Crystal & Method & Density (d) [g/cm³] \\
\hline
melt-quenched amorphous Si0.81Y0.19O1.181N0.482 & an ML model of a learned potential & 3.09 \\
amorphous As42Te38Se20 & an ML model of a learned potential & 4.99 \\